Properties predicted by machine learning (not first-principles results):

With ML-r2SCAN, we obtain for Dy3Ir3Ga8 in Cc a ρλ product along the least favorable axis of 46.2 ×10⁻¹⁶ Ω m².